Surrogate-model predictions

cubic yttrium oxide, Zn$_{\mathrm{Y}}$-V$_{\mathrm{O}}$ complex by ML-estimated HSE06 (remark: shallow levels aren't counted) → trap level E$_t$ − E$_v$ (+/0) 3.68 eV
3C-silicon carbide (space group F-43m, no. 216), interstitial Ba (Ba$_{\mathrm{i}}$) diffusion, 2+ charge state by ML-r2SCAN → migration barrier 2.25 eV
α-quartz silica, Sc$_{\mathrm{Si}}$-N$_{\mathrm{i}}$ complex by ML-HSE06 → complex binding energy (positive means attraction) for E$_F$ = E$_v$ + E$_g$/2 0.61 eV
bixbyite In2O3 (space group Ia-3), La on In's site next to a vacancy of In by ML-HSE06 (remark: shallow levels aren't counted) → trap level E$_t$ − E$_v$ (0/3−) 2.21 eV
Si2N2O (space group Cmc21), Mn migration by the interstitial mechanism, orthorhombic, charge +2 by estimated HSE06 → migration barrier 0.39 eV
silicon (Si), As substitutional next to a vanadium substitutional by ML-estimated HSE06 → complex binding energy (positive means attraction) for As$_{\mathrm{Si}}^{+}$ + vanadium$_{\mathrm{Si}}^{-}$ → (As$_{\mathrm{Si}}$-vanadium$_{\mathrm{Si}}$)$^{0}$ 0.94 eV
beta-silicon nitride, Sr$_{\mathrm{Si}}$-Na$_{\mathrm{i}}$ complex by surrogate HSE06 (remark: shallow levels aren't counted) → trap level E$_t$ − E$_v$ (2+/+) 0.05 eV
zircon-type ZrSiO$_4$, F atom occupying an O lattice site next to a vanadium interstitial by ML-predicted HSE06 (remark: shallow levels aren't counted) → trap level E$_t$ − E$_v$ (3+/2+) 3.15 eV